{"compound": "Zr2Pd deposited on AlGaSb2(001)", "method": "ML-r²SCAN with HSE06 band edges", "remark": "this method failed a lab check", "electron Schottky barrier [eV]": 0.40}
{"compound": "Pd5In3 deposited on Ge(111)", "method": "ML-r²SCAN with HSE06 band edges", "remark": "this method failed a lab check", "electron Schottky barrier [eV]": 0.65}
{"compound": "ScGa2 deposited on GaN(0001)", "method": "ML-r²SCAN with HSE06 band edges", "remark": "this method failed a lab check", "electron Schottky barrier [eV]": 0.72}
{"compound": "Pd5In3 on β-Ga2O3(100)", "method": "ML-r²SCAN with HSE06 band edges", "remark": "this method failed a lab check", "electron Schottky barrier [eV]": 0.49}
{"compound": "BeCo deposited on Ge(110)", "method": "ML-r²SCAN with HSE06 band edges", "remark": "this method failed a lab check", "electron Schottky barrier [eV]": 0.50}
{"compound": "MgRh on 3C-SiC(001)", "method": "ML-r²SCAN with HSE06 band edges", "remark": "this method failed a lab check", "electron Schottky barrier [eV]": 0.69}
{"compound": "HfPd3 deposited on GaN(10-10)", "method": "ML-r²SCAN with HSE06 band edges", "remark": "this method failed a lab check", "electron Schottky barrier [eV]": 0.94}
{"compound": "Nb3Pt deposited on AlN(0001)", "method": "ML-r²SCAN with HSE06 band edges", "remark": "this method failed a lab check", "electron Schottky barrier [eV]": 2.67}
{"compound": "ZrRh3 deposited on AlGaN2(10-10)", "method": "ML-r²SCAN with HSE06 band edges", "remark": "this method failed a lab check", "electron Schottky barrier [eV]": 2.07}
{"compound": "TaPd2 deposited on Si(111)", "method": "ML-r²SCAN with HSE06 band edges", "remark": "this method failed a lab check", "electron Schottky barrier [eV]": 0.60}
{"compound": "Ni2B deposited on AlGaSb2(110)", "method": "ML-r²SCAN with HSE06 band edges", "remark": "this method failed a lab check", "electron Schottky barrier [eV]": 0.37}
{"compound": "Pt3Te4 deposited on α-Ga2O3(0001)", "method": "ML-r²SCAN with HSE06 band edges", "remark": "this method failed a lab check", "electron Schottky barrier [eV]": 2.45}
{"compound": "Pt2Te3 on H-terminated diamond(001)", "method": "ML-r²SCAN with HSE06 band edges", "remark": "this method failed a lab check", "electron Schottky barrier [eV]": 4.91}
{"compound": "WGe2 deposited on GaN(000-1)", "method": "ML-r²SCAN with HSE06 band edges", "remark": "this method failed a lab check", "electron Schottky barrier [eV]": 0.54}
{"compound": "Sc on ZnO(000-1)", "method": "ML-r²SCAN with HSE06 band edges", "remark": "this method failed a lab check", "electron Schottky barrier [eV]": -0.10}
{"compound": "MnCoSi on Si(110), with segregated Ge", "method": "ML-r²SCAN with HSE06 band edges", "remark": "this method failed a lab check", "electron Schottky barrier [eV]": 0.41}
{"compound": "Lu3Si5 deposited on diamond(001)", "method": "ML-r²SCAN with HSE06 band edges", "remark": "this method failed a lab check", "electron Schottky barrier [eV]": 4.35}
{"compound": "ScIr on H-terminated diamond(111)", "method": "ML-r²SCAN with HSE06 band edges", "remark": "this method failed a lab check", "electron Schottky barrier [eV]": 4.38}
{"compound": "Nb3Au deposited on GaAs(001)", "method": "ML-r²SCAN with HSE06 band edges", "remark": "this method failed a lab check", "electron Schottky barrier [eV]": 0.61}
{"compound": "W on N-terminated diamond(110)", "method": "ML-r²SCAN with HSE06 band edges", "remark": "this method failed a lab check", "electron Schottky barrier [eV]": 2.67}
{"compound": "Y5Sn3 deposited on O-terminated diamond(111)", "method": "ML-r²SCAN with HSE06 band edges", "remark": "this method failed a lab check", "electron Schottky barrier [eV]": 4.14}
{"compound": "VRh3 deposited on ZnS(001)", "method": "ML-r²SCAN with HSE06 band edges", "remark": "this method failed a lab check", "electron Schottky barrier [eV]": 1.18}
{"compound": "MoPt2Si3 deposited on In2AsP(001)", "method": "ML-r²SCAN with HSE06 band edges", "remark": "this method failed a lab check", "electron Schottky barrier [eV]": 0.02}
{"compound": "ScSe deposited on diamond(001)", "method": "ML-r²SCAN with HSE06 band edges", "remark": "this method failed a lab check", "electron Schottky barrier [eV]": 4.39}